| Crystal | Theory | Remark | Density [g/cm³] |
|---|---|---|---|
| amorphous zirconium-germanium-antimony (33 at.% Zr, 35 at.% Ge and 32 at.% Sb) | ML-r²SCAN+rVV10 | a learned potential made the glass | 6.42 |
| amorphous Cu82W18 oxide | ML-r²SCAN+rVV10 | a learned potential made the glass | 6.04 |
| amorphous Sc67Zr33 | ML-r2SCAN | a learned potential made the glass | 4.23 |
| amorphous Si64Al25Ba11 oxide | ML-r²SCAN+rVV10 | a learned potential made the glass | 2.79 |
| amorphous gallium-arsenic-antimony (65 at.% Ga, 18 at.% As and 17 at.% Sb) | ML-r²SCAN+rVV10 | a learned potential made the glass | 5.61 |
| amorphous Si$_{34.6}$Ba$_{2.5}$B$_{2.1}$Y$_{2.1}$O$_{20.6}$N$_{38.2}$ | ML-r²SCAN+rVV10 | a learned potential made the glass | 3.15 |
| amorphous Hf$_{24.6}$Zr$_{13.8}$O$_{30.8}$N$_{30.8}$ | ML-r²SCAN+rVV10 | a learned potential made the glass | 8.46 |
| amorphous Si$_{26.1}$P$_{3.9}$Sn$_{2.6}$O$_{67.3}$ | ML-r²SCAN+rVV10 | a learned potential made the glass | 2.54 |
| amorphous Cr44Zr56 | ML-r2SCAN | a learned potential made the glass | 6.41 |
| amorphous Ge32In7Te31Se30 | ML-r²SCAN+rVV10 | a learned potential made the glass | 5.11 |
| amorphous Mg$_{34.8}$Ta$_{10.4}$O$_{42.7}$N$_{12.1}$ | ML-r²SCAN+rVV10 | a learned potential made the glass | 5.03 |
| amorphous Sn63Mo27In10 oxide | ML-r²SCAN+rVV10 | a learned potential made the glass | 6.27 |
| amorphous Hf91La6Ta3 oxide | ML-r²SCAN+rVV10 | a learned potential made the glass | 9.27 |
| amorphous Al0.62B0.35P0.03O1.53 | ML-r²SCAN+rVV10 | a learned potential made the glass | 2.71 |
| amorphous iridium-zirconium-carbon (31 at.% Ir, 4 at.% Zr and 65 at.% C) | ML-r2SCAN | a learned potential made the glass | 10.50 |
| amorphous As43Se20Te26Sn11 | ML-r²SCAN+rVV10 | a learned potential made the glass | 5.21 |
| amorphous niobium-germanium-selenium-sulfur (13 at.% Nb, 16 at.% Ge, 30 at.% Se and 41 at.% S) | ML-r²SCAN+rVV10 | a learned potential made the glass | 3.50 |
| amorphous Al52Ta48 oxide | ML-r²SCAN+rVV10 | a learned potential made the glass | 5.89 |
| amorphous Hf$_{23.7}$Zr$_{7.8}$Si$_{7.4}$O$_{28.1}$N$_{33}$ | ML-r²SCAN+rVV10 | a learned potential made the glass | 7.99 |
| amorphous Ca$_{23.8}$In$_{12.1}$Ge$_{7.4}$O$_{56.7}$ | ML-r²SCAN+rVV10 | a learned potential made the glass | 4.43 |
| amorphous Ti$_{14.7}$Si$_{14.3}$Hf$_{4.3}$O$_{66.7}$ | ML-r²SCAN+rVV10 | a learned potential made the glass | 3.75 |
| amorphous Si30B29Hf26Mg15 oxide | ML-r²SCAN+rVV10 | a learned potential made the glass | 4.36 |
| amorphous germanium-antimony-tellurium-sulfur (56 at.% Ge, 19 at.% Sb, 9 at.% Te and 16 at.% S) | ML-r²SCAN+rVV10 | a learned potential made the glass | 5.08 |
| amorphous Ga$_{6}$SiSb$_{3}$ | ML-r²SCAN+rVV10 | a learned potential made the glass | 5.52 |